At the ML-r2SCAN+rVV10 with HSE06 band edges level, the S_Hg defect in ordered Mg0.2Hg0.8S [No. 82] (remark: further charges may be stable) shows a (+1/0) level relative to the valence band maximum of 0.59 eV.

At the ML-r2SCAN+rVV10 level, P21 Te2O5(001) on F-43m ZnTe(110) (remark: this method failed a lab check) shows a work of separation W_sep of 0.47 J m⁻².

According to ML-r2SCAN+rVV10 with HSE06 band edges, V3Si(100)/Rb2Te(111) (remark: this method failed a lab check) has a barrier height ΦBn of 0.18 eV.

At the ML-r2SCAN+rVV10 level, silicon yttrium oxide glass (Y/(Si+Y) = 0.34) (remark: a learned potential made the glass) shows a Young's modulus E of 81 GPa.

According to ML-HSE06 with spin–orbit coupling, the GaP0.9375Sb0.0625/Al0.125Ga0.875As interface, strained to GaAs0.3125P0.6875 (001) (remark: this method failed a lab check) has a valence band offset (GaP0.9375Sb0.0625 relative to Al0.125Ga0.875As) of -0.35 eV.

According to ML-r2SCAN, quasi-harmonic to first order, M'-ErTaO4 has a r2SCAN-calculated average linear thermal expansivity at T = 300 K of 7.1 ppm/°C.

According to ML-LDA, Mg4ZnSi10O25 [No. 67] has a high-frequency relative permittivity of 2.36.

According to ML-r2SCAN with HSE06 band edges, the Mg_Sn defect in magnesium tin oxide (MgSn2O5) [No. 63] (remark: further charges may be stable) has an acceptor ionization energy (0/-1) of 1.63 eV.

At the ML-r2SCAN level, the neutral V_Ni defect in Ni-Ga compound Ni4Ga3 [No. 62] (nickel-rich environment) shows a formation energy E_f of 0.70 eV.

According to ML-r2SCAN, Li7SbO6 [No. 146] (remark: without LO-TO splitting) has a highest optical phonon frequency at Γ of 698 cm-1.

At the ML-r2SCAN+rVV10 level, potassium magnesium antimonide (KMgSb) [No. 186] shows an average lattice thermal conductivity κL at 300 K without isotope scattering (Boltzmann transport equation, r2SCAN) of 3.5 W/(m·K).

According to ML-HSE06, francium potassium mercury fluoride (FrKHgF4) [No. 107] has an estimated E_gap of 3.71 eV.

At the ML-r2SCAN+rVV10 level, the Si-terminated RuSi(111)–Co(0001) interface (remark: this method failed a lab check) shows a work of separation W_sep of 3.53 J m⁻².

According to ML-r2SCAN with HSE06's shift, HfBSiON glass (17.4 at.% Hf, 10.2 at.% B, 10.2 at.% Si, 45.4 at.% O and 16.8 at.% N) (remark: a learned potential made the glass; this method failed a lab check) has an estimated optical band gap (Tauc) of 4.33 eV.

At the ML-PBEsol+U level, pyrochlore Nd2Ru2O7 shows a static relative permittivity of 20.7.

According to ML-r2SCAN with HSE06 band edges, the Se_i defect in zinc selenide (ZnSe) [No. 216] (remark: further charges may be stable) has a (+1/0) level relative to the valence band maximum of 0.50 eV.